# Estimates from a network trained on simulations

compound, symmetry, system, theory, remark, result
strontium manganese iridium arsenide (SrMnIrAs₂), I4̄m2, (1 0 0) surface plane, ML-r²SCAN, -, specific surface energy 0.76 J/m2
melt-quenched amorphous (La₂O₃)₀.₆₇₈(ZrO₂)₀.₁₇₄(Al₂O₃)₀.₀₆₁(HfO₂)₀.₀₈₇, -, -, ML-r2SCAN+rVV10, a learned potential made the glass, ΔE_form -3.68 eV atom⁻¹
VSe₂/1L ZrSe₂ contact, -, -, ML-r2SCAN+rVV10 with HSE06 band edges, this method failed a lab check, n-type barrier height 0.36 eV
Ta3GaNi3C, Pn-3m, -, ML-r²SCAN, -, ω_p 2.15 eV